# ML estimates for real and hypothetical materials (not calculations)

La4Ti3O12(10-14)/tetragonal ZrO2(101) heterointerface
functional: ML-r²SCAN+rVV10 with HSE06 band edges
Ev(La4Ti3O12) - Ev(ZrO2): 0.39 eV